# Estimates from a network trained on simulations for possibly hypothetical materials (not calculations)

With ML-r2SCAN with HSE06's shift, we obtain for amorphous Sb6S75Te19 (remark: a learned potential made the glass; this method failed a lab check) an estimated optical gap E$_{opt}$ from Tauc extrapolation of 1.25 eV.
With ML-DFT-r2SCAN, we obtain for Cs3Be4Zn2As3H6 (space group Cmcm) a m$_h$* of 1.08 m0.
Calculations on the (001) surface of LaPt$_2$Al$_2$ intermetallic (space group I4/mmm, No. 139) with ML-DFT-r2SCAN yield an electron work function of 2.48 eV.
Calculations on manganese tantalum niobium oxide (MnTaNbO$_6$) (space group P4$_2$nm, No. 102) with ML-r2SCAN+U yield a ΔH$_f$ of -2.90 eV atom⁻¹.
Calculations on SrMgB$_2$O$_5$ (space group C2/c, No. 15) with ML-r2SCAN+U yield a CBM effective mass of 0.51 m0.
Calculations on the (010) surface of KAsO$_3$NH$_3$ (space group P2$_1$/c, No. 14) (from the bulk band edges) with ML-DFT-r2SCAN yield an ionization energy of 6.40 eV.
Calculations on Cs4NiP2Se8 (space group P-1) with ML-r2SCAN+rVV10 yield a m$_h$* of 7.6 m0.
Calculations on TmCrTeO$_6$ (space group P$\bar{3}$1c, No. 163) with ML-r2SCAN+U (remark: 4f levels left out) yield an estimated electronic band gap of 3.14 eV.
Calculations on a-SiO$_2$/a-HfO$_2$ (oxide layer: 50% Lu + 50% Mo) with ML-DFT-r2SCAN (remark: a learned potential made the glass; this method failed a lab check; the HfO2 is largely crystalline) yield a ΔV$_{th}$ of -0.119 V.
With ML-r2SCAN+rVV10, we obtain for monolayer InSe on Mo(110) an unrelaxed work of separation W$_{sep}$ of 4.13 J/m².
With ML-DFT-r2SCAN, we obtain for the (130) surface of VSiMo3Ru3 (space group Cmcm) an E$_{surf}$ of 2.73 J/m².
Calculations on amorphous scandium aluminum zirconium oxynitride (Sc0.54Al0.26Zr0.2O0.655N0.63) with ML-r2SCAN+rVV10 (remark: a learned potential made the glass) yield a formation energy of -2.61 eV atom⁻¹.
Calculations on a-Al$_{0.43}$Ti$_{0.4}$Ba$_{0.17}$O$_{0.95}$N$_{0.45}$ with ML-DFT-r2SCAN (remark: a learned potential made the glass) yield a static relative permittivity of 15.5.
Calculations on the (01$\bar{1}$2) surface of rubidium potassium calcium chloride (Rb$_3$KCaCl$_6$) (space group R$\bar{3}$c, No. 167) (from the bulk band edges) with ML-r2SCAN+rVV10 yield an ionization energy of 6.25 eV.
Calculations on manganese molybdenum aluminum boride (Mn$_3$MoAl$_2$B$_2$) (space group P$\bar{6}$m2, No. 187) with ML-DFT-r2SCAN yield an estimated electronic band gap of 0.00 eV.
Calculations on Ta on Bi's site in BiTaO4 (space group P-1) with ML-r2SCAN with HSE06 band edges (remark: further charges may be stable) yield a trap level E$_t$ − E$_v$ (0/-) of 3.81 eV.